formula & space group & functional & coefficient α of the SOC-induced valence-band spin splitting [eV Å] \\
\hline
Cs2RbInF6 & Fm-3m & ML-r2SCAN + spin-orbit coupling & 0.0000 \\
calcium nitride bromide & R-3m & ML-r2SCAN + spin-orbit coupling & 0.0000 \\
Li2Sc3TiAgSe8 & Pmn21 & ML-r2SCAN + spin-orbit coupling & 0.1004 \\
In6Al3Sb2As3S20 & Cmm2 & ML-r2SCAN + spin-orbit coupling & 0.0790 \\
Gd3BiO6 (gadolinium bismuth oxide) & C2/m & ML-r2SCAN + spin-orbit coupling & 0.0000 \\
C4H10CaN8O6 & P-1 & ML-r2SCAN + spin-orbit coupling & 0.0000 \\
C18H34N4O10Hf & P-1 & ML-r2SCAN + spin-orbit coupling & 0.0000 \\
Mg2Nb2S7 (magnesium niobium sulfide) & P-1 & ML-r2SCAN + spin-orbit coupling & 0.0000 \\
Pa2RbCsH4Cl16 & P4mm & ML-r2SCAN + spin-orbit coupling & 0.0725 \\
Sr5Zr2N6 & C2/c & ML-r2SCAN + spin-orbit coupling & 0.0000 \\
Sr2H2S3 & C2/m & ML-r2SCAN + spin-orbit coupling & 0.0000 \\
Rb4MgP2 & R-3m & ML-r2SCAN + spin-orbit coupling & 0.0000 \\